Approximate values from a learned model for possibly hypothetical materials (not simulated directly):

[ML-PBEsol] HfSc5Al3MoOs10 [I4/mmm]: elastic shear modulus = 108 GPa
[ML-r2SCAN] intermetallic ScAu2In4 [P4/mmm]: elastic shear modulus = 30.1 GPa